Q: What does ML-r2SCAN give for ZrVZn (Cmcm)?
A: The interband ε_2 at 1 eV is 36.6.

Task: estimate the ML-r²SCAN+rVV10 result for Te2S3 (C2) (evaluated at temperature T = 300 K).
Answer: lattice heat diffusivity 0.94 mm²/s

Q: What does ML-r²SCAN+rVV10 give for Sn2OsSe6 (C2/m)?
A: The second-order elastic constant C11 is 58 GPa.

Q: What does ML-r2SCAN give for Ba3Zn4In3Ir3Pd2 (P4/mmm)?
A: The smallest principal plasma frequency is 2.37 eV.

Task: estimate the ML-r²SCAN+rVV10 result for Fr3Tb2Cl9 (R-3c) (at 300 K).
Answer: anharmonic phonon line width in % of frequency (heat-capacity-weighted average) 6.09

Q: What does ML-r2SCAN give for Mn3Co4Ge6 (Cmm2)?
A: The spin polarisation at the Fermi level is -4 %.

Q: What does ML-r2SCAN give for Ba3Ti2ZrO9 (P-3m1)?
A: The maximum polar-mode LO frequency ω_LO is 724 cm^-1.

Task: estimate the ML-r²SCAN+rVV10 result for amorphous Ge40In34Al26 oxide (remark: a learned potential made the glass).
Answer: cation coordination number (mean) 4.90